Machine-learning estimates, not calculations

cubic silver chloride (110) covered by hexagonal zinc (0001) by ML-estimated r²SCAN+rVV10 (remark: this method failed a lab check: work of separation) → ideal work of separation 0.96 J m⁻²
tetragonal diiron boride (001) covered by B20 PdGa (100) by ML-estimated r²SCAN+rVV10 → ideal work of separation 3.33 J m⁻²
rhombohedral KPrS2 (0001) covered by hexagonal magnesium (0001) by ML-estimated r²SCAN+rVV10 (remark: this method failed a lab check: work of separation) → ideal work of separation 0.21 J m⁻²
orthorhombic platinum digermanide (010) covered by orthorhombic LaRh (111) by ML-estimated r²SCAN+rVV10 → ideal work of separation 2.54 J m⁻²
antifluorite beryllium carbide (111) covered by monoclinic ditellurium pentoxide (100) by ML-estimated r²SCAN+rVV10 → ideal work of separation 1.93 J m⁻²
rhombohedral RbHoSe2 (10-11) covered by hexagonal PtSn (10-10) by ML-estimated r²SCAN+rVV10 (remark: this method failed a lab check: work of separation) → ideal work of separation 0.67 J m⁻²
wurtzite copper(I) iodide (11-20) covered by orthorhombic titanium digermanide (111) by ML-estimated r²SCAN+rVV10 (remark: this method failed a lab check: work of separation) → ideal work of separation 0.54 J m⁻²
Be(0001) on Al-ended AlB2(0001) (aluminium diboride structure) by ML-estimated r²SCAN+rVV10 (remark: this method has passed no lab check, and failed one on pairs that react) → ideal work of separation 2.42 J m⁻²